Estimates, from a fitted model

# ML-estimated Debye temperature [K]
Ta₃NiS₆ (tantalum nickel sulfide) = 300
Tm₂HgS₄ (thulium mercury sulfide) = 210
YSiRe₂N = 340
MnRhSb₃ (manganese rhodium antimonide) = 230
F [#194] = 160
Ta-Os-Fe compound Ta₃Os₀.₀₈Fe₀.₉₂ = 300
Ni-Bi-Pd compound NiBi₂Pd = 180
CdNiS₂ (cadmium nickel sulfide) = 270
Ba₂Cu₆P₅ (barium copper phosphide) = 290
Ba2SnNiO6 = 390
Cr-Cu-Pt compound CrCuPt₂ = 310
Al0.35In0.65P = 350
Mn2.15Pd4.95Cu0.05B2 = 280
Rb₃ScBr₆ (rubidium scandium bromide) = 140
LaAl₄As₂Rh [#123] = 350
Nb-Sn-Ir compound Nb₃SnIr = 280
ZrNiAs₄Pd₃C₂ [#6] = 310
Pd₂SeY = 210
Co2MnSn0.24Sb0.76 = 360
GaO₄TmZn = 450
BaAl₂As₂ (barium aluminum arsenide) = 300
Ba-Nb-Zr compound BaNbZr = 160
LaRu2B2C = 440
TiTe₄Ir = 190